About these data: all values are estimated by a machine-learned model of the named method and are neither calculated nor measured. Some random noise has been added.

The ML-HSE06 value of the binding energy E_b (neutral pair from neutral constituents, positive = bound) for the Mo_{i}-As_{N} complex in c-boron nitride is 0.6 eV.
If ML-HSE06 is used for an Ag–Mn defect pair (Ag$_\text{Ge}$–Mn$_\text{i}$) in Ge, the resulting E$_{bind}$ (positive if bound) for neutral defects is 1.7 eV.
If ML-HSE06 is used for a nearest-neighbor Na_Si–F_i pair in diamond cubic silicon (#227), the resulting binding energy of the complex for neutral defects (energy cost of separating the pair) is about 2.62 eV.
With ML-HSE06, the overall cluster binding energy (all species neutral, positive when more stable than the fully separated parts) for the vacancy-centred Se2V cluster in α-Ge is about 4.3 eV.
Entry for the S2SnV complex in Ge: ML-HSE06 overall cluster binding energy (all species neutral, positive when more stable than the fully separated parts) = 4.8 eV.
The table lists the ML-r2SCAN minimum segregation energy (interface minus semiconductor interior, at the most favourable site) for an interface between TiSi2 (C54) and Ge(111) containing the boron-on-Ge substitution (remark: an idealized interface) as -1.14 eV.
When a pair made of substitutional Ca and an interstitial H atom (Ca_Ge–H_i) in diamond-cubic germanium (Fd-3m, #227) is treated with ML-HSE06, the association energy (positive means attraction) for neutral pair from neutral constituents is about 2.03 eV.
Evaluating the energy of segregation (dopant at the optimal interface site minus dopant in the semiconductor) for a single selenium atom replacing Si at the interface that Si(001) forms with Y2Au (remark: an idealized interface) with ML-r2SCAN gives -4.0 eV.
For an interstitial vanadium atom at the Si(111) face beneath a layer of WB2 (remark: an idealized interface), the segregation energy (minimum dopant energy over interface sites minus its energy within the semiconductor) expected from ML-r2SCAN is -3.23 eV.
The ML-HSE06 neutral-interstitial binding energy for one gold atom in an interstitial position attached to the P2V complex in diamond-cubic Ge (Fd-3m, #227) is 4.2 eV.
Applied to selenium occupying one Si site placed at the Sr5Ge3 (relaxed from COD 8101451)-on-SiGe(001) interface (remark: an idealized interface), ML-r2SCAN gives the segregation energy per dopant atom as about -1.4 eV.
The dopant segregation energy for a substitutional germanium atom at the Si(111) face beneath a layer of Nb3Ge (remark: an idealized interface), according to ML-r2SCAN, is about 0.3 eV.
If ML-HSE06 is used for the Bi_Ge–Ag_Ge center in zincblende SiGe (modeled as an ordered alloy), the resulting pairing energy (neutral pair from neutral constituents, positive if bound) is 0.8 eV.
The ML-HSE06 prediction for the binding energy (energy cost of separating the pair) for neutral pair from neutral constituents of interstitial O adjacent to Ga on the B site in cubic BAs (F-43m) is about 0.3 eV.
